Properties predicted by machine learning for possibly hypothetical materials.

When Ga5MgS13Sc3 [P-1, triclinic] is calculated with ML-r2SCAN (remark: without LO-TO splitting), the ω_max(Γ) is 413 1/cm.